Calculated results with some random noise added

## monoclinic HfO2 [P21/c], W_Hf-H_i associate
approximate HSE06 results
association energy (isolated defects minus complex) for Fermi level at the host's own trapped hole's level: -0.5 eV